ML estimates.

[ML-r²SCAN with HSE06 band edges] half-Heusler RhZrSb, carbon dopant on an antimony site (remark: further charges may be stable): (0/1-) defect level above the top of the valence band = 0.27 eV
[ML-DD-RSH-CAM] La3Y9Ta4O28 (lanthanum yttrium tantalum oxide) in No. 121, tantalum-on-lanthanum antisite (remark: further charges may be stable): (0/1-) defect level above the top of the valence band = 5.84 eV
[ML-DFT-HSE06] SrZrSi2O7 in C2, C on Si's site (remark: further charges may be stable): (0/1-) defect level above the top of the valence band = 5.25 eV
[ML-DFT-HSE06] Li6Bi8O24 in No. 2, vacancy on the bismuth sublattice (remark: further charges may be stable): (0/1-) defect level above the top of the valence band = 1.69 eV
[ML-DFT-HSE06] magnesium aluminium oxide (MgAl2O4) in No. 227, germanium dopant on an oxygen site (remark: further charges may be stable): (0/1-) defect level above the top of the valence band = 5.06 eV
[ML-r²SCAN+rVV10 with HSE06 band edges] KLa2Cl7 (potassium lanthanum chloride) in No. 65, oxygen dopant on a chlorine site (remark: further charges may be stable): (0/1-) defect level above the top of the valence band = 1.66 eV
[ML-r²SCAN+rVV10 with HSE06 band edges] Cs2CuBr3 (cesium copper bromide) in No. 15, magnesium dopant on a cesium site (remark: further charges may be stable): (0/1-) defect level above the top of the valence band = 2.73 eV
[ML-r²SCAN+rVV10 with HSE06 band edges] Ca3AsCl3 in No. 221, scandium dopant on a calcium site (remark: further charges may be stable): (0/1-) defect level above the top of the valence band = 2.76 eV
[ML-DFT-HSE06] CaLaPTe in R3m, Li on Ca's site (remark: further charges may be stable): (0/1-) defect level above the top of the valence band = 0.02 eV
[ML-DFT-HSE06] Ti2Tb2O5S2 in No. 139, rhodium dopant on a titanium site (remark: further charges may be stable; 4f levels left out): (0/1-) defect level above the top of the valence band = 0.50 eV
[ML-r²SCAN with HSE06 band edges] Y2BaK7B15O30 in No. 155, yttrium-on-oxygen antisite (remark: further charges may be stable): (0/1-) defect level above the top of the valence band = 5.18 eV
[ML-r²SCAN with HSE06 band edges] Rh5Ta3Pa2Ca10O30 in No. 2, rhodium-on-tantalum antisite (remark: further charges may be stable): (0/1-) defect level above the top of the valence band = 0.90 eV
[ML-DFT-HSE06] alpha-gallium(III) fluoride, fluorine self-interstitial (remark: further charges may be stable): (0/1-) defect level above the top of the valence band = 3.46 eV
[ML-DFT-HSE06] ordered BeTe0.75Se0.25 in No. 115, lithium dopant on a beryllium site (remark: further charges may be stable): (0/1-) defect level above the top of the valence band = 0.07 eV
[ML-r²SCAN with HSE06 band edges] Ba3PtZrS6 (barium platinum zirconium sulfide) in No. 9, sulfur-on-barium antisite (remark: further charges may be stable): (0/1-) defect level above the top of the valence band = 1.04 eV
[ML-r²SCAN+rVV10 with HSE06 band edges] SbYS3 in No. 14, vacancy on the yttrium sublattice (remark: further charges may be stable): (0/1-) defect level above the top of the valence band = 0.54 eV
[ML-DFT-HSE06] La2CuGaSe5 (lanthanum copper gallium selenide) in No. 36, arsenic dopant on a selenium site (remark: further charges may be stable): (0/1-) defect level above the top of the valence band = 0.55 eV
[ML-r²SCAN+rVV10 with HSE06 band edges] rubidium cadmium trichloride (RbCdCl3) in No. 62, cadmium-on-rubidium antisite (remark: further charges may be stable): (0/1-) defect level above the top of the valence band = 4.02 eV
[ML-DD-RSH-CAM] SbAsO4 in No. 11, silicon dopant on an antimony site (remark: further charges may be stable): (0/1-) defect level above the top of the valence band = 3.04 eV
[ML-r²SCAN+rVV10 with HSE06 band edges] AgMg2GaTe4 (silver magnesium gallium telluride) in No. 121, lithium dopant on a magnesium site (remark: further charges may be stable): (0/1-) defect level above the top of the valence band = 0.22 eV
[ML-DD-RSH-CAM] lanthanum orthotantalate (LaTaO4) in No. 13, tantalum self-interstitial (remark: further charges may be stable): (0/1-) defect level above the top of the valence band = 5.62 eV
[ML-r²SCAN+rVV10 with HSE06 band edges] rhenium(V) fluoride (ReF5) in No. 15, oxygen dopant on a fluorine site (remark: further charges may be stable): (0/1-) defect level above the top of the valence band = 2.19 eV
[ML-DFT-HSE06] zinc diarsenide (ZnAs2) in No. 96, cobalt dopant on an arsenic site (remark: further charges may be stable): (0/1-) defect level above the top of the valence band = 0.72 eV
[ML-DFT-HSE06] SnZn2SiP4 in No. 82, aluminum dopant on a silicon site (remark: further charges may be stable): (0/1-) defect level above the top of the valence band = 0.04 eV